OPt2Zn in P4/mmm | ML-r²SCAN | elastic constant (C11) 285 GPa
Sr3Cu2Si4Ge2Pd7 in P4/nbm | ML-r²SCAN | colour CIELAB (L*) 81.1
La4YCu4 in C2/m | ML-r²SCAN | spin polarisation of current -1 %
KAcP3H5N8 in Pnma | ML-r²SCAN | elastic constant (C33) 107 GPa
P-3m1 SrMg2Sb2(10-11) on Pnma LaScO3(001) | ML-r2SCAN+rVV10 | interface dipole 0.39 eV
BaCaZnBi2 in Cmc21 | ML-r2SCAN and r2SCAN+rVV10 | reflectance below the gap 0.338
Ca3LuGe2 in Pmc21 | ML-r²SCAN | elastic constant (C11) 84 GPa
Ac2Ga9BiB12O36 in Cm | ML-HSE | refractive index 1.81